ML-r²SCAN gives an amorphous SiO$_2$/HfO$_2$ stack with a layer of vanadium oxide at a cation areal density of 3.6×10¹⁴ cm⁻² (remark: a learned potential made the glass; this method failed a lab check; the HfO2 is largely crystalline) a ΔV$_{th}$ of -0.233 V. ML-r²SCAN+rVV10 predicts that CsLaZnTe$_3$ [No. 2] has an estimated E$_g$ of 1.93 eV. ML-HSE06+SOC gives the junction between CdS$_{0.375}$Se$_{0.5625}$Te$_{0.0625}$ and Cd$_{0.8125}$Mg$_{0.1875}$Te, coherently strained to (001)-oriented Hg$_{0.25}$Zn$_{0.75}$Te (remark: this method failed a lab check) a ΔE$_c$ (Cd$_{0.8125}$Mg$_{0.1875}$Te relative to CdS$_{0.375}$Se$_{0.5625}$Te$_{0.0625}$) of 0.84 eV. ML-r²SCAN+rVV10 with HSE06 band edges gives Pnma SrHfO3(001) on P63/mmc LiO(11-20) a ΔE$_v$ (SrHfO$_3$ relative to LiO) of 0.08 eV.